Learned estimates of DFT results for materials that may not exist (not first-principles results)

Task: estimate the ML-r2SCAN+rVV10 result for Cs₆LaSb₃ in P2₁/m.
Answer: bulk modulus 15.0 GPa

Q: What does ML-DFT-r2SCAN give for In7Si2 in C2/m?
A: The bulk modulus is 41.6 GPa.

Q: What does ML-r2SCAN+rVV10 with HSE06 band edges give for cubic Pd(110) on cubic CaO(100) (remark: this method failed a lab check)?
A: The Schottky barrier height for electrons is 2.83 eV.

Task: estimate the ML model of a learned potential result for Ge$_{14}$Si$_8$Te$_{55}$Se$_{23}$ glass (at.%).
Answer: density (d) 4.76 g/cm³

Q: What does ML-DFT-r2SCAN give for the a-Al₂O₃/Ta₃Ag interface (remark: a learned potential made the glass)?
A: The rigid work of separation is 1.54 J m⁻².

Task: estimate the ML-HSE06 + spin-orbit coupling result for the InₓAl₁₋ₓP (x = 0.875)–AlₓGa₁₋ₓAs (x = 0.625) heterointerface, (001) orientation, at the in-plane lattice constant of GaAs (remark: this method failed a lab check).
Answer: valence band discontinuity ΔEv (positive if higher in the first layer) -0.07 eV

Task: estimate the ML-DFT-r2SCAN result for a Ti₃Nb(101̄2) slab in P6₃/mmc.
Answer: electron work function 3.72 eV

Q: What does ML-r2SCAN+U give for Sr₂LaTaO₆ in P2₁/c (remark: without LO-TO splitting)?
A: The maximum zone-center phonon frequency (no LO-TO splitting) is 771 1/cm.

Q: What does ML-HSE06 + spin-orbit coupling give for the In₀.₂₅Ga₀.₇₅As₀.₆₈₇₅Sb₀.₃₁₂₅–InₓGa₁₋ₓAs (x = 0.25) heterointerface, (001) orientation, at the in-plane lattice constant of InP (remark: this method failed a lab check)?
A: The valence band discontinuity ΔEv (positive if higher in the first layer) is 0.23 eV.

Task: estimate the ML-DFT-HSE06 result for NaAuSe₂ in P4/mbm.
Answer: estimated band-gap energy 1.18 eV

Task: estimate the ML-DFT-r2SCAN result for In₃Ga₂N in P4₁32.
Answer: bulk modulus 67 GPa

Q: What does ML-DFT-HSE06 give for a H interstitial (Hᵢ) in ZnGeO₃ in R3̄c (remark: further charges may be stable)?
A: The E(+/0) - E_VBM is 3.82 eV.

Task: estimate the ML-DFT-r2SCAN result for a neutral Cu vacancy in Cu2HgYTeS3 in Cm (Cu-rich).
Answer: formation enthalpy 0.77 eV

Q: What does ML-r2SCANh give for K2Ba2Ca6LuSi4O20 in P2/c?
A: The formation energy is -3.09 eV atom⁻¹.

Q: What does ML-DFT-r2SCAN give for the (01-18) surface of CsK(ClO4)2 in R-3m?
A: The surface energy is 0.12 J m⁻².

Q: What does ML-r2SCAN+rVV10 give for BL GeAs₂ (remark: this method failed a lab check)?
A: The work of adhesion is 0.319 J m⁻².